Estimated by a model fitted to DFT

## monoclinic HfO2, vacancy on the oxygen site beside a Ni_Hf substitution
estimated HSE06 results
complex binding energy for total charge 0: 2.01 eV

## 4H-CSi in P6_3mc, complex of Na in an interstitial position and vanadium in an interstitial position
ML-HSE06 results
remark: shallow levels aren't counted
(+/0) donor level below the conduction band: 0.69 eV

## ZrO2 in P42/nmc, vacancy-mediated silicon diffusion, tetragonal, on O's site, paired with a vacancy of O, charge 0
surrogate HSE06 results
migration energy: 2.3 eV

## α-quartz SiO2, nearest-neighbour pair of the B_Si substitutional defect and a single N interstitial
surrogate HSE06 results
remark: shallow levels aren't counted
position of the +1/0 level above the VBM: 2.09 eV

## rutile GeO2, 1NN complex of one W atom in place of a host Ge atom with F at a site normally held by O
ML-predicted HSE06 results
remark: shallow levels aren't counted
ε(+3/+2) above the valence band maximum: 2.15 eV

## wurtzite AlN, silicon substituting for aluminum next to a tin atom occupying an aluminum site
estimated HSE06 results
remark: shallow levels aren't counted
+2/0 charge-state transition energy above the VBM: 3.87 eV

## zinc-blende GaP in F-43m, nearest-neighbour configuration of substitutional Cl on the P site and the Na_Ga substitutional defect
estimated HSE06 results
remark: shallow levels aren't counted
ε(0/-1) above the valence band maximum: 2.1 eV

## β-Ga2O3, Cl on O's site next to interstitial Cr
ML-estimated HSE06 results
E_B (neutral): 0.03 eV

## hexagonal La2O3 in P-3m1, F occupying one O site directly beside the Ta-on-La substitution
ML-estimated HSE06 results
remark: shallow levels aren't counted
thermodynamic charge transition level (-1/-3) from the valence band: 5.07 eV

## GaSb in F-43m, vanadium migration by the interstitial mechanism, zinc-blende, charge +1
ML-HSE06 results
migration barrier: 0.93 eV

## θ-Al2O3 in C2/m, nearest-neighbor pair of Ni on the Al site and a Hf_Al substitution
ML-estimated HSE06 results
remark: shallow levels aren't counted
(+2/+1) level measured from the valence band maximum: 0.06 eV

## C-type Sc2O3, interstitial Mn beside an extra, interstitial Li atom
ML-HSE06 results
remark: shallow levels aren't counted
energy of the +1/0 transition above the valence band top: 4.66 eV

## anatase TiO2, interstitial Co atoms in the +2 charge state
ML-estimated r2SCAN results
migration barrier: 0.83 eV

## rock-salt MgO, Hf at a Mg site next to substitutional Hf on the Mg sublattice
surrogate HSE06 results
fixed-charge binding energy (q = +4): -1.73 eV

## bixbyite In2O3 in Ia-3, La_In substitution next to silicon replacing an indium atom
ML-HSE06 results
pair binding energy for a Fermi level at the host's own trapped hole's level: 0.48 eV

## BAs, Ag_i in the 0 charge state, zinc-blende
ML-estimated r2SCAN results
migration barrier: 1.01 eV

## zinc-blende GaAs, single K interstitial directly beside one H atom in an interstitial position
ML-predicted HSE06 results
energy released by the reaction H_i(+1) + K_i(+1) → H_i–K_i(+2): -0.13 eV

## CoSi2, Ta on the Si site paired with a Si vacancy, fluorite-type
ML-estimated r2SCAN results
diffusion barrier: 2.06 eV

## diamond cubic Si in Fd-3m, 1NN complex of a single Au atom replacing Si with the Au-on-Si substitution
ML-predicted HSE06 results
remark: shallow levels aren't counted
ε(-1/-2) above the valence band maximum: 0.98 eV

## bromellite (BeO), Ca-on-Be substitution with interstitial Co as its nearest neighbour
ML-estimated HSE06 results
fixed-charge binding energy (q = +3): 0.34 eV

## wurtzite GaN, Re_Ga-Cl_i pair
surrogate HSE06 results
fixed-charge binding energy (q = +2): 0.25 eV

## zinc-blende InP in F-43m, C atom occupying an In site next to a Si atom occupying an In site
ML-HSE06 results
pair binding energy for a Fermi level at the valence band's top: -0.07 eV

## SnO in P4/nmm, migration of interstitial C, tetragonal, charge 0
surrogate HSE06 results
diffusion barrier: 1.34 eV

## HfZrO4, Si on interstitial sites with charge 0, ordered ferroelectric
ML-HSE06 results
rate-limiting migration barrier: 1.28 eV

## ZnO, Se atom at an interstitial site in charge state 0, wurtzite
estimated r2SCAN results
energy barrier for diffusion (excluding formation): 0.83 eV

## AlAs, diffusing Ge interstitials, q = +2, zinc-blende
ML-predicted HSE06 results
kinetic barrier to long-range diffusion: 1.54 eV

## beta-Si3N4, complex of barium substituting for silicon and a scandium atom occupying a silicon site
ML-predicted HSE06 results
Fermi-level-dependent binding energy at the valence band's top: 0.98 eV

## diamond-cubic Ge in Fd-3m, barium replacing a germanium atom paired with zinc substituting for germanium
ML-estimated HSE06 results
binding energy (attraction positive) for Ba_Ge(+2) + Zn_Ge(-2) → Ba_Ge–Zn_Ge(0): 1.76 eV

## cubic BN, Ti substituting for B as a nearest neighbour of Cu at an interstitial site
ML-HSE06 results
binding energy for Ti_B(+1) + Cu_i(+2) → Ti_B–Cu_i(+3): -0.98 eV

## NiSi, C_Ni bound to a nearest-neighbour Ni vacancy, orthorhombic
ML-r2SCAN results
energy barrier for diffusion (excluding formation): 2.04 eV

## C in Fd-3m, Cl at a C site paired with Ge on the C site
ML-estimated HSE06 results
fixed-charge binding energy for Cl_C(0) + Ge_C(0) → Cl_C–Ge_C(0): 0.55 eV